Rough figures, taken from calculations and perturbed at random

monoclinic HfO2, pair made of a hafnium vacancy and a sulfur atom occupying an oxygen lattice site (V(Hf)–S(O)) / approximate HSE06 hybrid DFT (remark: S_O–v_Hf can rearrange into a lower defect; v_Hf(-4) may not be converged) / pairing energy (positive means attraction) for n-type limit, E_F = E_c 1.92 eV